Machine-learning estimates, not calculations

* P63/mmc V2AlC(0001) on Pnma Sr3SiO(100): estimated r2SCAN+rVV10 (remark: this method failed a lab check: work of separation) work of separation 1.41 J/m²
* tetragonal WSi$_{2}$(001)/orthorhombic AlO$_{2}$H(100) junction: estimated r2SCAN+rVV10 (remark: this method failed a lab check: work of separation) work of separation 0.38 J/m²
* Im-3m Cs(111) on Fm-3m PbF2(111): estimated r2SCAN+rVV10 (remark: this method failed a lab check: work of separation) work of separation 0.45 J/m²
* tetragonal CuAl$_{2}$(110)/tetragonal Ta$_{2}$Si(112) junction: estimated r2SCAN+rVV10 work of separation 4.2 J/m²
* cubic BaZrO$_{3}$(110)/B3 BeTe(110) junction: estimated r2SCAN+rVV10 work of separation 1.64 J/m²
* tetragonal SnO(001)/tetragonal LiOH(001) junction: estimated r2SCAN+rVV10 work of separation 0.17 J/m²
* cubic SrTiO$_{3}$(110)/cubic LaAlO$_{3}$(110) junction: estimated r2SCAN+rVV10 work of separation 3.56 J/m²
* tetragonal BaTiO$_{3}$(110)/cubic Si(100) junction: estimated r2SCAN+rVV10 work of separation 2.15 J/m²
* cubic SrTiO$_{3}$(110)/cubic CdTe(110) junction: estimated r2SCAN+rVV10 work of separation 0.39 J/m²
* hexagonal Li$_{3}$As(0001)/trigonal SrZn$_{2}$As$_{2}$(0001) junction: estimated r2SCAN+rVV10 work of separation 1.41 J/m²
* tetragonal Nb$_{4}$N$_{5}$(100)/cubic Ni$_{3}$Ge(100) junction: estimated r2SCAN+rVV10 work of separation 3.37 J/m²
* Rh(001) on Ni2Si(101) (Co2Si structure): estimated r2SCAN+rVV10 (remark: this method has passed no lab check, and failed one on pairs that react) work of separation 4.63 J/m²
* hexagonal NbN(10-10)/cubic Li$_{2}$Se(110) junction: estimated r2SCAN+rVV10 (remark: this method failed a lab check: work of separation) work of separation 0.69 J/m²
* cubic Cu$_{3}$TaSe$_{4}$(110)/trigonal Cs$_{2}$PtC$_{2}$(10-10) junction: estimated r2SCAN+rVV10 work of separation 0.38 J/m²
* cubic VH$_{2}$(111)/body-centered cubic Na(110) junction: estimated r2SCAN+rVV10 work of separation 0.89 J/m²
* rhombohedral RbHoSe$_{2}$(10-11)/cubic GeTe(100) junction: estimated r2SCAN+rVV10 work of separation 0.43 J/m²